crystal	space group	functional	Poisson's ratio
Nb6Si5Po12Se4	P-1	ML-r2SCAN+rVV10	0.226
KSr3Al3CdO9	C2/m	ML-r²SCAN	0.287
CaMo2O3F	Cc	ML-r2SCAN+U	0.346
SrAu2Zn5	Immm	ML-r²SCAN	0.366
Bi2Ti3O9	Cc	ML-r²SCAN	0.232
CaGaF5	P2_1/c	ML-r²SCAN	0.287
Ca4Ir2In3	C2/m	ML-r²SCAN	0.282
LaPt5Si2	Immm	ML-r²SCAN	0.345